Output of a DFT surrogate for known or invented materials:

Calculations on hexagonal SrSe (strontium selenide) (space group P63/mmc, No. 194) with ML-DFT (r2SCAN) yield a maximum IR mode intensity of 248 km/mol.
Calculations on monoclinic Ca2V2O7 (calcium pyrovanadate) (space group C2/m, No. 12) with ML-DFT (r2SCAN) yield a maximum IR mode intensity of 3379 km/mol.
With ML-r2SCAN+rVV10 and r2SCAN, we obtain for orthorhombic ZnHgSeS (space group Pnma, No. 62) a maximum IR mode intensity of 191 km/mol.
With ML-PBEsol+U, we obtain for CaCdBi4As4O16 (space group P63mc) a maximum IR mode intensity of 4278 km/mol.
With ML-r2SCAN+rVV10 and r2SCAN, we obtain for Rb2LiZrS4 (space group Fddd) a maximum IR mode intensity of 644 km/mol.
With ML-r2SCAN+rVV10 and r2SCAN, we obtain for triclinic Tl2BiAuBr6 (space group P1, No. 1) a maximum IR mode intensity of 175 km/mol.
Calculations on cubic BaCaLaNbO6 (space group Fm-3m, No. 225) with ML-DFT (r2SCAN) yield a maximum IR mode intensity of 3511 km/mol.
With ML-PBEsol+U, we obtain for monoclinic BF4 (space group P21/c, No. 14) a maximum IR mode intensity of 699 km/mol.